Estimated by a model fitted to DFT

When P6/mmm TaB2(0001) on P63mc CdS(0001)A is calculated with surrogate r2SCAN+rVV10 (remark: this method failed a lab check: work of separation), the work of separation is 3.1 J/m². We ran surrogate r2SCAN+rVV10 on cubic RbI(110) covered by orthorhombic Sc2Se3(001) and found that its work of separation is 0.5 J/m². When Pd(001) deposited on YPO4(100) (zircon type) is calculated with surrogate r2SCAN+rVV10 (remark: this method failed a lab check: a work of adhesion's change between two substrates), the work of separation is 0.9 J/m². When tetragonal BaHI(001) covered by orthorhombic Ag3Sn(001) is calculated with surrogate r2SCAN+rVV10 (remark: this method failed a lab check: work of separation), the work of separation is 0.3 J/m². We ran surrogate r2SCAN+rVV10 on cubic Cs2TeBr6(100) covered by tetragonal TiAl3(001) (remark: this method failed a lab check: work of separation) and found that its work of separation is 0.4 J/m². We ran surrogate r2SCAN+rVV10 on orthorhombic Ag2GeS3(100) covered by tetragonal Nb3Si2(110) (remark: this method failed a lab check: work of separation) and found that its work of separation is 2.5 J/m². We ran surrogate r2SCAN+rVV10 on rhombohedral CaPtF6(01-12) covered by cubic CoSi2(110) (remark: this method failed a lab check: work of separation) and found that its work of separation is 1.5 J/m². When tetragonal CsN3(100) covered by monoclinic GeS2(001) is calculated with surrogate r2SCAN+rVV10, the work of separation is 0.2 J/m².